Rough figures, taken from calculations and perturbed at random

approximate HSE06 run on polar orthorhombic HfO2, complex of Ti at a Hf site and a V_Hf vacancy (remark: the host may rearrange around Ti_Hf–v_Hf(0); Ti_Hf–v_Hf can rearrange into a lower defect; v_Hf(0) can rearrange into a lower defect; the host may rearrange around v_Hf(0); v_Hf can rearrange into a lower defect) finished: binding energy of the 0 complex = 0.54 eV